# A fitted model's guesses for materials that may not exist (not simulated directly)

WIr/AlGaSb2(110) Schottky contact; ML-r2SCAN with HSE06 band edges (remark: this method failed a lab check); electron injection barrier 0.4 eV
Ni5Ga3/GaP(100) Schottky contact; ML-r2SCAN with HSE06 band edges (remark: this method failed a lab check); electron injection barrier 1.2 eV
HfPd3/AlN(000-1) Schottky contact; ML-r2SCAN with HSE06 band edges (remark: this method failed a lab check); electron injection barrier 2.5 eV
Co2P on InGaP2(001); ML-r2SCAN with HSE06 band edges (remark: this method failed a lab check); electron injection barrier 0.8 eV
La3Sn7 on Ge(111); ML-r2SCAN with HSE06 band edges (remark: this method failed a lab check); electron injection barrier 0.5 eV
BePd/CdSe(000-1) Schottky contact; ML-r2SCAN with HSE06 band edges (remark: this method failed a lab check); electron injection barrier 0.1 eV
ScSb/Si(100) Schottky contact; ML-r2SCAN with HSE06 band edges (remark: this method failed a lab check); electron injection barrier 0.2 eV
Ho/β-Ga2O3(001) Schottky contact; ML-r2SCAN with HSE06 band edges (remark: this method failed a lab check; 4f levels left out); electron injection barrier -0.1 eV
AgZn/CdSe(000-1) Schottky contact; ML-r2SCAN with HSE06 band edges (remark: this method failed a lab check); electron injection barrier 0.1 eV
AuAl2 on AlN(10-10); ML-r2SCAN with HSE06 band edges (remark: this method failed a lab check); electron injection barrier 2.6 eV
RhBi/α-Ga2O3(11-20) Schottky contact; ML-r2SCAN with HSE06 band edges (remark: this method failed a lab check); electron injection barrier 1.0 eV
BaGe/ZnTe(110) Schottky contact; ML-r2SCAN with HSE06 band edges (remark: this method failed a lab check); electron injection barrier 0.7 eV
ScSb on GaN(0001); ML-r2SCAN with HSE06 band edges (remark: this method failed a lab check); electron injection barrier 0.8 eV
TaB2/SiGe(100) Schottky contact; ML-r2SCAN with HSE06 band edges (remark: this method failed a lab check); electron injection barrier 0.7 eV
Pd5B2/Si(100) Schottky contact, with Sr segregation; ML-r2SCAN with HSE06 band edges (remark: this method failed a lab check); electron injection barrier 0.5 eV
ScNiGa2/GaN(000-1) Schottky contact; ML-r2SCAN with HSE06 band edges (remark: this method failed a lab check); electron injection barrier 0.7 eV
MoNi4/AlN(000-1) Schottky contact; ML-r2SCAN with HSE06 band edges (remark: this method failed a lab check); electron injection barrier 3.0 eV
Sr5Ge3 on AlN(0001); ML-r2SCAN with HSE06 band edges (remark: this method failed a lab check); electron injection barrier 1.9 eV
Y3Si5/AlGaN2(0001) Schottky contact; ML-r2SCAN with HSE06 band edges (remark: this method failed a lab check); electron injection barrier 1.3 eV
TiGe2 on GaN(10-10); ML-r2SCAN with HSE06 band edges (remark: this method failed a lab check); electron injection barrier 0.5 eV
Au3Cu/BP(110) Schottky contact; ML-r2SCAN with HSE06 band edges (remark: this method failed a lab check); electron injection barrier 1.2 eV
Nb6C5/Si(100) Schottky contact; ML-r2SCAN with HSE06 band edges (remark: this method failed a lab check); electron injection barrier 0.3 eV
Ni3B/ZnO(0001) Schottky contact; ML-r2SCAN with HSE06 band edges (remark: this method failed a lab check); electron injection barrier -0.1 eV
MoIr on Ga2AsP(001); ML-r2SCAN with HSE06 band edges (remark: this method failed a lab check); electron injection barrier 1.0 eV
PtCoO2 on β-Ga2O3(100); ML-r2SCAN with HSE06 band edges (remark: this method failed a lab check); electron injection barrier 2.2 eV
NbSi2 on diamond(001); ML-r2SCAN with HSE06 band edges (remark: this method failed a lab check); electron injection barrier 4.2 eV
La2Ni3/Si(111) Schottky contact, with Sb segregation; ML-r2SCAN with HSE06 band edges (remark: this method failed a lab check); electron injection barrier 0.4 eV
Sc2Pt/3C-SiC(100) Schottky contact; ML-r2SCAN with HSE06 band edges (remark: this method failed a lab check); electron injection barrier 0.3 eV
Sr5Si3/ZnO(0001) Schottky contact; ML-r2SCAN with HSE06 band edges (remark: this method failed a lab check); electron injection barrier -0.6 eV
Sc5Pb3/CdS(10-10) Schottky contact; ML-r2SCAN with HSE06 band edges (remark: this method failed a lab check); electron injection barrier -0.2 eV
Ni3B on 3C-SiC(110); ML-r2SCAN with HSE06 band edges (remark: this method failed a lab check); electron injection barrier 0.6 eV
Zn/diamond(100) Schottky contact; ML-r2SCAN with HSE06 band edges (remark: this method failed a lab check); electron injection barrier 4.7 eV